Estimated by a model fitted to DFT

I4/mmm Sm$_{2}$O$_{2}$Te(101)/P-3m1 magnesium bromide (0001)
functional: ML-r²SCAN+rVV10
ideal work of separation (W$_{sep}$): 0.35 J/m²